Crystal & Space group & System & Functional & Remark & Result \\
\hline
Ba$_{3}$Sr$_{2}$Pb$_{4}$S$_{9}$ & No. 2 & yttrium at the strontium position & ML-HSE & further charges may be stable & (+/0) CTL above the VBM 2.3 eV \\
Mg3In4Te9 & C2 & - & ML-HSE & - & estimated energy band gap 1.9 eV \\
AgAl$_{5}$O$_{8}$ & No. 216 & - & ML-r²SCAN & - & ΔE$_{f}$ -2.9 eV/atom \\
Rb$_{3}$MoO$_{5}$ & No. 140 & - & ML-r²SCAN+U and HSE06 & - & ε$_{∞}$ 2.7 \\